Source of all values: a machine-learned model estimating the named method's output, not calculations or measurements. Some random noise has been added.

Our ML-estimated HSE06 estimate of the binding energy (cost of moving the two defects far apart, all species neutral) for Re on the Sr sublattice in the first coordination shell of interstitial Ta in SrTiO3 is 5.80 eV.
Applied to the nearest-neighbour configuration of Cl at a site normally held by S and Co occupying one W site in monolayer WS2, ML-estimated HSE06 gives the neutral complex binding energy as 2.9 eV.
In this work, the pair binding strength (energy by which the neutral pair lies below its separate neutral constituents) for the first-neighbour pair formed by one H atom in place of a host N atom and an interstitial Na atom in wurtzite AlN at the ML-estimated HSE06 level is about 3.9 eV.
The table lists the ML-estimated r2SCAN interfacial segregation energy (energy at the preferred interface site, taking the semiconductor interior as zero) for Sn occupying one Si site located at the Si(001)/ScIn3 boundary (remark: an idealized interface) as about -0.2 eV.
Q: What is the ML-estimated r2SCAN segregation energy (energy change on moving the dopant from inside the semiconductor to its most stable interface site) for the Nb interstitial at the interface of NbIr on Si(110) (remark: an idealized interface)? A: -2.4 eV.
Density functional theory with ML-estimated HSE06 puts the total binding energy (fully separated minus clustered, neutral charge states throughout) for a cluster of one Se and one Mg substituted next to a vacancy in germanium at 4.0 eV.
As for Zn substituting for In and P substituting for As on neighbouring sites in InGaAs2, the neutral-state binding energy with ML-estimated HSE06 comes out at 0.1 eV.
The ML-estimated r2SCAN+rVV10 number for the work of separation after relaxation of Cu(111) on SrO-ended SrTiO3(001) (cubic perovskite structure) with Cl impurities at 2.6e14 cm⁻² trapped beneath the film (remark: this method failed a lab check: a work of adhesion's change between two substrates) is 0.72 J/m².
Within ML-estimated HSE06, the neutral-pair binding energy for Pt at an interstitial site with Si occupying one N site as its nearest neighbour in bulk hexagonal BN comes to 4.3 eV.
In ML-estimated HSE06, the stepwise interstitial binding energy associated with a single Sn3V defect in germanium with a single Au interstitial attached (remark: all defects neutral) is about 3.57 eV.
ML-estimated HSE06 puts the interstitial binding energy (relative to the existing neutral cluster and a distant neutral interstitial, positive if bound) for the Mo interstitial attached to the vacancy-dopant cluster Al3V in Ge at about 2.3 eV.
At the ML-estimated r2SCAN level, the segregation energy per dopant atom for a single Ru interstitial at the junction of Rh2Si and Si(111) (remark: an idealized interface) is about -2.4 eV.
With ML-estimated r2SCAN+rVV10, the work of separation (relaxed, with the impurity staying on whichever surface gives the lower energy) for a film of RuAl(110) on Re-ended ReB2(0001) (rhenium diboride structure) with N at 11.8 atoms per nm² at the interface (remark: this method has passed no lab check, and failed one on pairs that react) is 2.9 J/m2.
When the dopant-decorated vacancy Mg3AsV in Ge (remark: all defects neutral) is treated with ML-estimated HSE06, the cumulative binding energy is 4.5 eV.
Within the ML-estimated r2SCAN approximation, the work of separation for Cu3Au(111) in contact with CaF2(111) (fluorite structure) across an interface containing Cl at 9.0 atoms per nm² (remark: not checked against measurements) takes the value 0.1 J/m².
